Approximate values from a learned model for materials that may not exist.

Calculations on ordered Rb0.5Cs0.5ZnP (#148) with ML-r²SCAN+rVV10 yield a mean electron effective mass of 0.31 electron masses.
With ML-r²SCAN, we obtain for Hg2SeS4 (#5) a mean electron effective mass of 0.49 electron masses.